Fe4HgAs4Se (#160), neutral mercury vacancy (VHg), mercury-rich environment by ML-r2SCAN+rVV10 -> change in net magnetisation 0.0 Bohr magnetons
MoTb3 (#62), neutral molybdenum vacancy (VMo), molybdenum-rich environment by ML-r2SCAN (remark: 4f moments left out) -> change in net magnetisation 0.0 Bohr magnetons
La5MgPt5Au6 (P-62m), neutral La vacancy, La-rich by ML-r2SCAN -> change in net magnetisation 0.0 Bohr magnetons
PtTiSi (#62), neutral platinum vacancy (VPt), platinum-rich environment by ML-r2SCAN -> change in net magnetisation 0.0 Bohr magnetons
Ni3Sb (#166), neutral antimony vacancy (VSb), antimony-rich environment by ML-r2SCAN -> change in net magnetisation 0.0 Bohr magnetons
Cu3P2O8 (#14), neutral oxygen vacancy (VO), oxygen-rich environment by ML-r2SCAN -> change in net magnetisation 0.0 Bohr magnetons
Ta2CdO6 (#136), neutral tantalum vacancy (VTa), tantalum-rich environment by ML-r2SCAN -> change in net magnetisation 1.2 Bohr magnetons
BaRa2ZnSi2O8 (P-1), neutral Ra vacancy, Ra-rich by ML-r2SCAN -> change in net magnetisation 2.0 Bohr magnetons
MnMgSrF6 (#163), neutral manganese vacancy (VMn), manganese-rich environment by ML-r2SCAN+U -> change in net magnetisation -4.1 Bohr magnetons
Au3Ag (Pm-3m), neutral Au vacancy, Au-rich by ML-r2SCAN -> change in net magnetisation 0.0 Bohr magnetons
Pd3CoSi4 (#11), neutral palladium vacancy (VPd), palladium-rich environment by ML-r2SCAN -> change in net magnetisation 0.0 Bohr magnetons
CsI2F (P4/mmm), neutral Cs vacancy, Cs-rich by ML-r2SCAN+rVV10 -> change in net magnetisation 0.8 Bohr magnetons
aluminogermanate sodalite Al3Li4Ge3O12I, neutral oxygen vacancy (VO), oxygen-rich environment by ML-r2SCAN -> change in net magnetisation 0.0 Bohr magnetons
YSm12GeAsO24 (#1), neutral germanium vacancy (VGe), germanium-rich environment by ML-r2SCAN (remark: 4f moments left out) -> change in net magnetisation 0.4 Bohr magnetons
LaCu6O8 (#225), neutral oxygen vacancy (VO), oxygen-rich environment by ML-r2SCAN -> change in net magnetisation -0.1 Bohr magnetons
CuHfYSb3 (#129), neutral antimony vacancy (VSb), antimony-rich environment by ML-r2SCAN -> change in net magnetisation 0.0 Bohr magnetons